formula  method  remark  electron injection barrier [eV]
YSe deposited on Si (001), with S segregated at the interface  ML-r2SCAN with HSE06 band edges  this method failed a lab check  0.5